Compound	Theory	Remark	Electron barrier height [eV]
CaSi2 on O-terminated diamond(001)	ML-r2SCAN with HSE06 band edges	this method failed a lab check	3.37
erbium bismuthide on an InGaP2 (110) substrate	ML-r2SCAN with HSE06 band edges	this method failed a lab check; 4f levels left out	0.75